Surrogate-model predictions

{"formula": "I-42m Cu2CdSnS4(001) covered by F-43m ZnS(100)", "xc": "ML-estimated r2SCAN+rVV10", "work per unit area to separate the interface into two free surfaces [J/m²]": 1.26}